# Machine-learning estimates for possibly hypothetical materials (not calculations)

| formula | symmetry | system | method | remark | (0/+1) level relative to the valence band maximum [eV] |
|---|---|---|---|---|---|
| MgInAlO4 | P4122 | Mg on In's site | ML-r2SCAN with HSE06 band edges | further charges may be stable | 0.57 |
| trirutile ZnSb$_{2}$O$_{6}$ | - | hydrogen at an interstitial site | ML-r2SCAN with HSE06 band edges | further charges may be stable | 2.73 |
| C$_{13}$H$_{19}$N$_{3}$O$_{5}$ | P2$_{1}$ | carbon-site vacancy | ML-HSE | further charges may be stable | 0.31 |
| PbZn$_{2}$O$_{4}$ | I4/mmm | lead on the zinc site | ML-HSE | further charges may be stable | 1.36 |
| ZnAs$_{2}$ | I4$_{1}$22 | arsenic-site vacancy | ML-DD-RSH-CAM | further charges may be stable | 0.98 |
| PbTi2O6 | C2/m | Cl on O's site | ML-r2SCAN with HSE06 band edges | further charges may be stable | 2.19 |
| CuBiO$_{2}$ | P2$_{1}$/m | substitutional magnesium on the copper site | ML-r2SCAN+rVV10 with HSE06 band edges | further charges may be stable | 1.80 |
| GaIn$_{2}$F$_{5}$ | C2/c | substitutional silicon on the gallium site | ML-r2SCAN+rVV10 with HSE06 band edges | further charges may be stable | 2.37 |
| NbTi$_{2}$O$_{5}$N | P2$_{1}$/c | substitutional sulfur on the nitrogen site | ML-HSE | further charges may be stable | 3.07 |
| PtS$_{2}$ | R$\bar{3}$m | substitutional nitrogen on the sulfur site | ML-r2SCAN+rVV10 with HSE06 band edges | further charges may be stable | 0.15 |
| ordered CdSe$_{0.75}$S$_{0.25}$ | Pmn2$_{1}$ | substitutional germanium on the cadmium site | ML-r2SCAN+rVV10 with HSE06 band edges | further charges may be stable | 1.16 |
| CdHgMg$_{2}$S$_{4}$ | I$\bar{4}$2m | substitutional samarium on the mercury site | ML-HSE | further charges may be stable; 4f levels left out | 2.58 |
| TiMgLa$_{2}$O$_{6}$ | P2$_{1}$/c | substitutional nitrogen on the oxygen site | ML-HSE | further charges may be stable | 1.67 |
| Rb$_{2}$GeMo$_{2}$S$_{7}$O$_{2}$ | I4$_{1}$md | substitutional fluorine on the sulfur site | ML-r2SCAN with HSE06 band edges | further charges may be stable | 1.62 |
| wurtz-kesterite ZnAg$_{2}$SiS$_{4}$ | - | substitutional chlorine on the sulfur site | ML-DD-RSH-CAM | further charges may be stable | 3.22 |
| UK$_{2}$O$_{4}$ | I4/mmm | substitutional yttrium on the potassium site | ML-HSE | further charges may be stable | 3.19 |
| MoMg$_{3}$Se$_{4}$ | Pmn2$_{1}$ | molybdenum on the selenium site | ML-r2SCAN with HSE06 band edges | further charges may be stable | 0.81 |
| GaAlSb2 | I-42d | Sb on Ga's site | ML-DD-RSH-CAM | further charges may be stable | 0.90 |
| SnCd$_{2}$GeP$_{4}$ | I$\bar{4}$ | substitutional antimony on the tin site | ML-r2SCAN with HSE06 band edges | further charges may be stable | 1.28 |
| CePbTl$_{2}$S$_{4}$ | P2/m | substitutional fluorine on the cerium site | ML-HSE | further charges may be stable | 0.18 |
| ordered Hg$_{0.4}$Cd$_{0.6}$Se | P3$_{1}$21 | substitutional antimony on the cadmium site | ML-HSE | further charges may be stable | 1.24 |
| TaNbO4F2 | P63mc | F vacancy | ML-r2SCAN with HSE06 band edges | further charges may be stable | 4.12 |
| BaAc2Si2O7F2 | P-1 | O on F's site | ML-r2SCAN with HSE06 band edges | further charges may be stable | 0.46 |
| TiBa$_{2}$O$_{3}$F$_{2}$ | P4/nmm | oxygen-site vacancy | ML-r2SCAN with HSE06 band edges | further charges may be stable | 3.36 |
| Ba$_{3}$GeO | Pnma | germanium-site vacancy | ML-HSE | further charges may be stable | 0.57 |
| MoCaO$_{4}$ | I4$_{1}$/a | substitutional manganese on the calcium site | ML-HSE | further charges may be stable | 1.71 |
| Zr$_{3}$O$_{3}$N$_{2}$ | Cm | substitutional titanium on the zirconium site | ML-HSE | further charges may be stable | 0.29 |
| ordered Mg$_{0.75}$Zn$_{0.25}$S | P$\bar{4}$3m | zinc on the sulfur site | ML-HSE | further charges may be stable | 2.78 |
| NbCsTeO$_{6}$ | Imma | substitutional fluorine on the oxygen site | ML-r2SCAN with HSE06 band edges | further charges may be stable | 3.32 |
| CaSb$_{2}$O$_{6}$ | P$\bar{3}$1m | oxygen self-interstitial | ML-r2SCAN with HSE06 band edges | further charges may be stable | 1.63 |
| ordered InAs$_{0.5}$P$_{0.5}$ | R3m | substitutional sulfur on the phosphorus site | ML-DD-RSH-CAM | further charges may be stable | 0.87 |
| In$_{15}$Al$_{2}$Ba$_{3}$As$_{17}$P$_{2}$ | F$\bar{4}$3m | substitutional germanium on the aluminum site | ML-r2SCAN with HSE06 band edges | further charges may be stable | 0.66 |